Estimated by a model fitted to DFT

Calculations on a defect pair of As at a substitutional site and Au at a substitutional site in diamond (carbon) with surrogate HSE06 yield a binding energy (positive if they attract) (Fermi level at the valence band's top) of 0.53 eV.

With ML-HSE06, we obtain for a defect pair of Mn at the Al position and Si at the Al position in 2H-aluminum nitride a binding energy (positive if they attract) (between neutral defects) of 3.98 eV.

With ML-HSE06, we obtain for a defect pair of Ca at the Ti position and Sc at the Ti position in anatase titanium dioxide a binding energy (positive if they attract) (Ca_Ti(-2) + Sc_Ti(-1) → Ca_Ti–Sc_Ti(-3)) of -0.26 eV.

Calculations on a defect pair of Al at the Si position and Al at the Si position in 4H-silicon carbide with surrogate HSE06 yield a binding energy (positive if they attract) (Al_Si(0) + Al_Si(0) → Al_Si–Al_Si(0)) of 0.23 eV.

Calculations on a defect pair of Fe at the Hf position and Y at the Hf position in zircon-type hafnium silicate with estimated HSE06 yield a binding energy (positive if they attract) (Fermi level at mid-gap) of -0.25 eV.

With surrogate HSE06, we obtain for Li on B's site next to W on B's site in BN (space group F-43m) a binding energy (positive if they attract) (between neutral defects) of 7.35 eV.

Calculations on Sb on Si's site next to interstitial Fe in diamond cubic Si (space group Fd-3m) with ML-predicted HSE06 yield a binding energy (positive if they attract) (between neutral defects) of 0 eV.

Calculations on a defect pair of C at the As position and Mg at the Ga position in zinc-blende gallium arsenide with surrogate HSE06 yield a binding energy (positive if they attract) (Fermi level at the valence band's top) of -0.15 eV.

Calculations on a defect pair of Cu at an interstitial site and H at an interstitial site in β-gallium(III) oxide (space group C2/m) with ML-HSE06 yield a binding energy (positive if they attract) (Fermi level at the host's own trapped hole's level) of -0.62 eV.

Calculations on C on O's site next to interstitial Li in alpha-SnO (space group P4/nmm) with surrogate HSE06 yield a binding energy (positive if they attract) (C_O(+4) + Li_i(+1) → C_O–Li_i(+5)) of -0.32 eV.

With ML-HSE06, we obtain for As on S's site next to Se on S's site in 2H-MoS2 (space group P63/mmc) a binding energy (positive if they attract) (As_S(-1) + Se_S(0) → As_S–Se_S(-1)) of -0.07 eV.

With ML-estimated HSE06, we obtain for Li on Ga's site next to a vacancy of Ga in wurtzite GaN (space group P63mc) a binding energy (positive if they attract) (Li_Ga(-2) + v_Ga(-2) → Li_Ga–v_Ga(-4)) of -1.28 eV.